1. I-42d CuAlS2(101)/Pnma P2Se3(100) interface: ML-r²SCAN+rVV10 with HSE06 band edges valence offset (film less substrate) -0.05 eV
2. Ba42S58 glass: ML-r²SCAN with HSE06's shift (remark: a learned potential made the glass; this method failed a lab check) estimated Tauc gap 2.94 eV
3. I4/mcm Hf2Ge(101) on Fm-3m CaTe(100): ML-r²SCAN+rVV10 with HSE06 band edges (remark: this method failed a lab check) electron barrier 0.43 eV
4. Mo7NiO20 (No. 8): ML-r²SCAN+rVV10 bulk modulus 80 GPa
5. (010)-oriented Sc5GeSe5 surface (No. 12): ML-BEEF-vdW, on RPBE's structures adsorption energy of O by BEEF-vdW -0.64 eV
6. film of Pm-3m MgAg(111) on P6_3/mmc AgCoO2(0001): ML-r²SCAN+rVV10 (remark: this method failed a lab check) work of separation 2.92 J/m²
7. HfGe11S24 (P2): ML-r²SCAN+rVV10 hole mass 3.02 m_e
8. Al79Hf21 glass (density 2.223 g/cm³): ML-r²SCAN+rVV10 (remark: a learned potential made the glass) Young's modulus 113 GPa